# Surrogate-model predictions for known or invented materials

With ML-r2SCAN, we obtain for NaMgAlF6 (P321) a Debye temperature of the mean phonon frequency of 639 K.

With ML-r2SCAN+rVV10 and r2SCAN, we obtain for Sr3GeS4 (Pmn21) a largest longitudinal g of 89 mV m/N.

With ML-r2SCAN+U, we obtain for MgCdMnO4 (Imma) an elastic constant (C44) of 81 GPa.

With ML-r2SCAN, we obtain for Sc3SeS3 (Cc) a lowest plasma frequency of 2.3 eV.

With ML-r2SCAN+rVV10, we obtain for Li2BeHfSe4 (I-4) a cohesive energy with spin-orbit coupling of 4.2 eV/atom.

Calculations on SrLaAgGa (F-43m) with ML-r2SCAN yield a transverse sound speed of 1.8 km/s.

Calculations on NdAu3F12 (R-3c) with ML-r2SCAN yield a minimum lattice thermal conductivity of 0.50 W/(m K).

With ML-r2SCAN+rVV10, we obtain for a neutral Te vacancy in Ba2Sr2SiTe2 (Fdd2) a change of the net moment by a vacancy of 0.01 μB.